Neural-network predictions for known or invented materials (not simulated directly):

With ML-r²SCAN, we obtain for the (010) surface of Mn3Fe8Ru3Pt2 (Pmc21) a surface formation energy of 2.21 J/m^2.
Calculations on the (10-1) surface of Hg2Zn2OSe3 (C2) with ML-r2SCAN+rVV10 yield a surface formation energy of 0.43 J/m^2.